Machine-learning estimates, not calculations

At the ML-predicted r2SCAN+rVV10 level, RuB₂(100) on top of Si(100) (remark: this method failed a lab check: work of separation) shows a work of separation of 2.57 J/m².

According to ML-predicted r2SCAN+rVV10, Ru₂Si(100) on top of VB₂(10-11) has a work of separation of 4.24 J/m².

According to ML-predicted r2SCAN+rVV10, Ba₃SnO(110) on top of PbSe(111) (remark: this method failed a lab check: work of separation) has a work of separation of 1.24 J/m².

At the ML-predicted r2SCAN+rVV10 level, NbC(100) on top of CuAu(101) shows a work of separation of 1.99 J/m².

At the ML-predicted r2SCAN+rVV10 level, TiN(100) on top of Na₃AgO₂(110) (remark: this method failed a lab check: work of separation) shows a work of separation of 1.29 J/m².

According to ML-predicted r2SCAN+rVV10, CoSi(111) on top of Zr(10-11) has a work of separation of 4.65 J/m².

According to ML-predicted r2SCAN+rVV10, P21/c MoO2(10-1) on P-421c Pd4Se(110) has a work of separation of 1.55 J/m².

According to ML-predicted r2SCAN+rVV10, GaF₃(0001) on top of PbS(111) has a work of separation of 0.72 J/m².

According to ML-predicted r2SCAN+rVV10, YGe₃(001) on top of TaN(10-10) [P-6m2] has a work of separation of 1.39 J/m².

At the ML-predicted r2SCAN+rVV10 level, Mo₅Si₃(101) on top of TiAl(101) shows a work of separation of 4.17 J/m².

At the ML-predicted r2SCAN+rVV10 level, NiSb(10-11) on top of TiSi₂(001) [Cmcm] shows a work of separation of 2.87 J/m².

According to ML-predicted r2SCAN+rVV10, ScAl₃(110) on top of Be(0001) has a work of separation of 2.41 J/m².

According to ML-predicted r2SCAN+rVV10, Pna21 MgGeN2(010) on Fdd2 Ag2O3(010) has a work of separation of 2.67 J/m².

According to ML-predicted r2SCAN+rVV10, I-4 Ni3P(110) on Fm-3m YPo(100) has a work of separation of 1.9 J/m².

According to ML-predicted r2SCAN+rVV10, the Pb(111)/LaGaO₃(120) interface (remark: this method failed a lab check: a work of adhesion's change between two substrates) has a work of separation of 0.65 J/m².

At the ML-predicted r2SCAN+rVV10 level, P63/mmc Cr2AlC(10-10) on I-42d ZnSnSb2(110) (remark: this method failed a lab check: work of separation) shows a work of separation of 1.4 J/m².

According to ML-predicted r2SCAN+rVV10, P6/mmm LaZn5(11-21) on Pnma Sr2Ge(100) (remark: this method failed a lab check: work of separation) has a work of separation of 1.29 J/m².

According to ML-predicted r2SCAN+rVV10, BaS(100) on top of rhombohedral MoS₂(0001) has a work of separation of 0.36 J/m².

According to ML-predicted r2SCAN+rVV10, PrCd(111) on top of Ta₂C(0001) has a work of separation of 2.96 J/m².

At the ML-predicted r2SCAN+rVV10 level, Fm-3m Cu(100) on P42/nmc ZrO2(100) (remark: this method failed a lab check: work of separation) shows a work of separation of 1.13 J/m².

According to ML-predicted r2SCAN+rVV10, P(010) on top of LaTaO₄(100) has a work of separation of 0.47 J/m².

At the ML-predicted r2SCAN+rVV10 level, Pbcn V2C(010) on Pbcn Mo2C(010) shows a work of separation of 7.38 J/m².

At the ML-predicted r2SCAN+rVV10 level, Nb₃Au(110) on top of FeNi(100) shows a work of separation of 4.94 J/m².

At the ML-predicted r2SCAN+rVV10 level, Nb₃B₄(001) on top of MgAg(111) shows a work of separation of 2.82 J/m².